{"formula": "Li2Ta5", "sg": "C2/m, No. 12", "xc": "ML-r2SCAN", "bulk modulus [GPa]": 107}
{"formula": "crystalline HfTaN2–amorphous SiO2 interface", "xc": "ML-r2SCAN", "remark": "a learned potential made the glass; this method failed a lab check", "effective work function [eV]": 4.52}
{"formula": "Li14Mg5Ge7Pb7Se22S4", "sg": "R3m, No. 160", "xc": "ML-DD-RSH-CAM with spin-orbit coupling", "predicted band gap [eV]": 1.29}
{"formula": "InAs/In0.4375Ga0.5625Sb on InP(110)", "xc": "ML-HSE06 + SOC", "remark": "this method failed a lab check", "hole barrier from the first layer into the second [eV]": -0.86}